Predictions of a model fitted to DFT for possibly hypothetical materials

With ML-r2SCAN and HSE06, we obtain for B1 Ca1 Mn1 O4 (space group Pnma) an ε(0) of 10.0.

With ML-r2SCAN+rVV10 with HSE06 band edges, we obtain for a PdTe(10-10) contact to TlBiTe2(0001) (remark: this method failed a lab check) an electron injection barrier of 0.19 eV.

With an ML model of the study of a defect (r2SCAN, against HSE06's band edges), we obtain for Mn incorporated on the Cu sublattice (Mn_Cu) in Cu3 P1 S2 Se2 (space group Pmn21) (remark: further charges may be stable) a mid-gap defect formation energy in the most favourable chemical-potential limit of 1.00 eV.

With ML-DFT-HSE06, we obtain for O8 Ta2 Ti1 Zn1 (space group P2/c) a high-frequency dielectric constant of 4.80.

With ML-r2SCAN+rVV10 with HSE06 band edges, we obtain for Pa-3 MgTe2(110) on R-3 ZnPtF6(01-12) a valence band offset of MgTe2 with respect to ZnPtF6 of 3.11 eV.

With ML-r2SCAN+rVV10 with HSE06 band edges, we obtain for F on Te's site in BaTe3 (space group P-421m) (in the growth that favours it most) (remark: further charges may be stable) a formation energy (EF = Eg/2) of 1.47 eV.

With ML-DFT-HSE06, we obtain for Lu on the S site (Lu_S) in Lu2 S2 Se1 (space group P3121) (remark: further charges may be stable) a transition level ε(0/−1) measured from the VBM of 2.79 eV.

Calculations on CrPdSe (space group Pnma) with ML-DFT-r2SCAN yield an E_f of -0.38 eV/atom.